AgScTe2 in P2/m, (11-1) surface plane by ML-r2SCAN+rVV10 → surface energy 0.43 J/m2
BaSr7Si4O16 in P1, (1-10) surface plane by ML-r2SCAN → surface energy 0.96 J/m2